Learned estimates of DFT results (not first-principles results)

Q: What does ML-PBEsol give for Mg3Ta2TiIn6Pt12 (I-4m2)?
A: The energy of formation is -0.66 eV per atom.

Q: What does ML-r2SCAN give for tetragonal SrNiGe₂Si (#107)?
A: The energy of formation is -0.42 eV per atom.